Compound  Functional  Remark  Result
Pmmn Cu3Sn(100) on R-3m Ba3As2O8(01-12)  ML-r²SCAN+rVV10 with HSE06 band edges  this method failed a lab check  n-type Schottky barrier 2.26 eV
a-Si₀.₆Y₀.₄OxNy (N/(N+O) = 0.34)  ML-r²SCAN  a learned potential made the glass  energy of formation per atom -2.60 eV per atom
I4/mmm MoSi2(001) on Pnna GeAsSe(001)  ML-r²SCAN+rVV10 with HSE06 band edges  this method failed a lab check  n-type Schottky barrier 0.87 eV
GaN channel with an a-Ge₀.₈Ta₀.₂O₁.₂₈N₀.₅₅ dielectric  ML-r²SCAN with hybrid band edges  a learned potential made the glass; this method failed a lab check  conduction-band offset ΔEc (insulator relative to the semiconductor) 0.99 eV